Estimates for ideal, clean interfaces

Compound & Functional & Remark & Work of separation [J/m²] \\
\hline
P6422 TaSi2(10-10) on I41/amd WB(001) & ML-estimated r²SCAN+rVV10 & - & 3.51 \\
hexagonal WC(10-10)/orthorhombic IrGe(011) junction & ML-estimated r²SCAN+rVV10 & - & 2.87 \\
orthorhombic RuB2(110)/chalcopyrite MgGeP2(110) junction & ML-estimated r²SCAN+rVV10 & this method failed a lab check: work of separation & 2.12 \\
Pnnm OsAs2(010) on I4/mcm TlInSe2(100) & ML-estimated r²SCAN+rVV10 & - & 0.97 \\
tetragonal Cr5B3(001)/tetragonal Ga2AsP(001) [zincblende (100)] junction & ML-estimated r²SCAN+rVV10 & this method failed a lab check: work of separation & 4.12 \\
orthorhombic Ru2Si(001)/trigonal CaZn2P2(10-11) junction & ML-estimated r²SCAN+rVV10 & this method failed a lab check: work of separation & 1.85 \\
trigonal Ta2C(01-11)/cubic ScSe(100) junction & ML-estimated r²SCAN+rVV10 & - & 1.64 \\
In(101) on PtCoO2(11−20) (delafossite structure) & ML-estimated r²SCAN+rVV10 & this method has passed no lab check, and failed one on pairs that react & 2.06 \\
tetragonal Cr5B3(001)/L12 NbRh3(110) junction & ML-estimated r²SCAN+rVV10 & - & 5.25 \\
cubic ZrN(100)/rutile RuO2(110) junction & ML-estimated r²SCAN+rVV10 & - & 3.81 \\
hexagonal Re(0001)/tetragonal BaWO4(001) junction & ML-estimated r²SCAN+rVV10 & this method failed a lab check: work of separation & 0.89 \\
orthorhombic ZrPtGe(001)/tetragonal BiOBr(001) junction & ML-estimated r²SCAN+rVV10 & this method failed a lab check: work of separation & 0.56 \\
hexagonal Ta2GaC(0001)/chalcopyrite CuAlTe2(103) junction & ML-estimated r²SCAN+rVV10 & this method failed a lab check: work of separation & 2.56 \\
R-3m RbHoS2(0001) on I-42d ZnSnP2(110) & ML-estimated r²SCAN+rVV10 & - & 0.23 \\
cubic LaRu2(111)/fcc Rh(111) junction & ML-estimated r²SCAN+rVV10 & - & 3.65 \\
tetragonal CoSn2(100)/bcc V(110) junction & ML-estimated r²SCAN+rVV10 & - & 2.83 \\
α-Ta(100)/orthorhombic MgSiN2(100) junction & ML-estimated r²SCAN+rVV10 & this method failed a lab check: work of separation & 2.71 \\
Cmcm YGe(001) on Im-3m Nb(110) & ML-estimated r²SCAN+rVV10 & - & 2.67 \\
fcc Pt(100)/orthorhombic NiGe(001) junction & ML-estimated r²SCAN+rVV10 & - & 4.1 \\
oP10-CrB4(100)/cubic LaMg(110) junction & ML-estimated r²SCAN+rVV10 & - & 3.67 \\
SiC(110) (F-43m)/hexagonal InN(10-10) junction & ML-estimated r²SCAN+rVV10 & - & 2.36 \\
L12 NbRh3(110)/cubic ZrRh3(100) junction & ML-estimated r²SCAN+rVV10 & - & 5.14 \\
tetragonal MoSi2(110)/orthorhombic Cu2SnTe3(101) junction & ML-estimated r²SCAN+rVV10 & - & 1.64 \\
orthorhombic Sr2Ta2O7(010)/orthorhombic Ca3SiO(001) junction & ML-estimated r²SCAN+rVV10 & - & 1.28 \\
hexagonal Li3P(0001)/hexagonal CaAgP(10-10) junction & ML-estimated r²SCAN+rVV10 & - & 1.41 \\
half-Heusler VFeSb(110)/monoclinic Ga2O3(100) junction & ML-estimated r²SCAN+rVV10 & - & 1.04 \\
tetragonal GeO2(100)/orthorhombic perovskite NaMgF3(010) junction & ML-estimated r²SCAN+rVV10 & - & 0.39 \\
α-Ga(100)/tetragonal HgI2(001) junction & ML-estimated r²SCAN+rVV10 & this method failed a lab check: work of separation & 0.34 \\
orthorhombic SiS2(100)/hexagonal BaNiO3(10-10) junction & ML-estimated r²SCAN+rVV10 & - & 0.17 \\
hexagonal WC(10-10)/pyrite-type PdSb2(100) junction & ML-estimated r²SCAN+rVV10 & - & 1.82 \\
orthorhombic V2B3(010)/tetragonal Sr4P2O(001) junction & ML-estimated r²SCAN+rVV10 & this method failed a lab check: work of separation & 1.39 \\
hexagonal NiSb(0001)/rhombohedral Zr3O(10-11) junction & ML-estimated r²SCAN+rVV10 & - & 4.01 \\